Estimated by a model fitted to DFT

Formula & Space group & Case & Functional & Remark & Result \\
\hline
monoclinic HfO2 & P21/c & N on O's site next to interstitial Hf & ML-HSE & shallow levels aren't counted & (+2/+1) CTL above the VBM 4.01 eV \\
3C-SiC & F$\bar{4}$3m & Mn$_{\mathrm{i}}$–Nb$_{\mathrm{Si}}$ pair & surrogate HSE & - & E$_b$ (Nb$_{\mathrm{Si}}^{×}$ + Mn$_{\mathrm{i}}^{×}$ → (Nb$_{\mathrm{Si}}$-Mn$_{\mathrm{i}}$)$^{×}$, positive means attraction) 1.1 eV \\
alpha-Al$_2$O$_3$ & - & Nb$_{\mathrm{Al}}$–Ge$_{\mathrm{Al}}$ pair & ML-HSE & shallow levels aren't counted & (0/−1) CTL below the CBM 2.47 eV \\